Estimated by a model fitted to DFT

## Fdd2 Ag2O3(010) on Fm-3m SrO(100)
ML-r²SCAN+rVV10 results
interfacial work of separation: 1.8 J/m²

## film of NdHg(100) on HfTe2(0001)
ML-r²SCAN+rVV10 results
interfacial work of separation: 1.41 J/m²

## Mg(0001) bonded to IrO2(101)
ML-r²SCAN+rVV10 results
remark: this method has passed no lab check, and failed one on pairs that react
interfacial work of separation: 4.02 J/m²

## film of HfSi2(010) on TaSb2(10-1)
ML-r²SCAN+rVV10 results
interfacial work of separation: 1.99 J/m²